Estimated by a model fitted to DFT

{"formula": "monoclinic ZrO2", "sg": "P21/c", "case": "nearest-neighbor pair of substitutional Ta on the Zr sublattice and a C_Zr substitution", "xc": "ML-estimated HSE06", "association energy for C_Zr(-4) + Ta_Zr(0) → C_Zr–Ta_Zr(-4) [eV]": 0.71}
{"formula": "α-Al2O3", "case": "In on Al's site next to interstitial H", "xc": "ML-HSE06", "fixed-charge binding energy (q = +1) [eV]": 0.15}